Surrogate-model predictions for real and hypothetical materials:

[ML-r2SCAN shifted to the HSE06 gap] dipotassium hexafluorotitanate (K2TiF6) [P-3m1]: constringence = 59
[ML-r2SCAN meta-GGA] U2Ga2In [P4/mbm]: minimum unscreened ħω_p over polarizations = 1.7 eV